Estimated by a model fitted to DFT

estimated r²SCAN+rVV10 predicts that TiTc(100) deposited on hexagonal BN(0001) (remark: this method failed a lab check: work of separation) has a work of separation per unit area of 1.03 J m⁻².